Q: What does ML-HSE06 hybrid DFT give for Sb substituting for O in orthorhombic SrTeO4 (Pbcn) (remark: further charges may be stable)?
A: The (−/0) CTL above the VBM is 3.19 eV.

Task: estimate the ML-DD-RSH-CAM result for interstitial Cl in orthorhombic CsCdCl3 (Pnma) (remark: further charges may be stable).
Answer: (−/0) CTL above the VBM 3.27 eV

Q: What does ML-HSE06 hybrid DFT give for P substituting for Fe in monoclinic FeIn2Se3S (P2_1) (remark: further charges may be stable)?
A: The (−/0) CTL above the VBM is 1.41 eV.

Q: What does ML-r2SCAN with HSE06 band edges give for Al substituting for Si in monoclinic Y2Si2O7 (C2/m) (remark: further charges may be stable)?
A: The (−/0) CTL above the VBM is 1.30 eV.

Task: estimate the ML-HSE06 hybrid DFT result for Sb substituting for Te in rhombohedral GeTe (R3m) (remark: further charges may be stable).
Answer: (−/0) CTL above the VBM 0.00 eV

Q: What does ML-HSE06 hybrid DFT give for Al substituting for Ge in tetragonal MgCdGe2As4 (I-4) (remark: further charges may be stable)?
A: The (−/0) CTL above the VBM is 0.01 eV.

Q: What does ML-HSE06 hybrid DFT give for N on Se's site in BaFe2GeSe6 (C2/c) (remark: further charges may be stable)?
A: The (−/0) CTL above the VBM is 0.54 eV.

Task: estimate the ML-r2SCAN with HSE06 band edges result for interstitial H in monoclinic YSeH (P2_1/c) (remark: further charges may be stable).
Answer: (−/0) CTL above the VBM 1.49 eV

Q: What does ML-HSE06 hybrid DFT give for interstitial H in Cu3NbTe4 (P-43m) (remark: further charges may be stable)?
A: The (−/0) CTL above the VBM is 0.86 eV.

Q: What does ML-r2SCAN with HSE06 band edges give for N substituting for As in monoclinic AuGeAs (C2) (remark: further charges may be stable)?
A: The (−/0) CTL above the VBM is 0.45 eV.

Q: What does ML-DD-RSH-CAM give for a H interstitial in rhombohedral MoSeS (R3m) (remark: further charges may be stable)?
A: The (−/0) CTL above the VBM is 1.21 eV.

Task: estimate the ML-r2SCAN+rVV10 with HSE06 band edges result for a vanadium-site vacancy in monoclinic Sc3VGaOs3F24 (P2_1) (remark: further charges may be stable).
Answer: (−/0) CTL above the VBM 1.31 eV